A fitted model's guesses for materials that may not exist (not calculations):

We ran ML-DFT-r2SCAN on a neutral vacancy on the protactinium sublattice in PaSi₂ in P6₂22 (in the protactinium-rich limit) and found that its energy of formation is 3.65 eV.
When a neutral vacancy on the titanium sublattice in Ti₅CrIn₂ in Cc (in the titanium-rich limit) is calculated with ML-DFT-r2SCAN, the energy of formation is 1.29 eV.
We ran ML-DFT-r2SCAN on a neutral vacancy on the tin sublattice in stannite-type Cu₂ZnSnS₄ (in the tin-rich limit) and found that its energy of formation is 3.44 eV.
We ran ML-DFT-r2SCAN on a neutral Ag vacancy in Ag4CdGe2S7 in Cc (Ag-rich) and found that its energy of formation is 0.81 eV.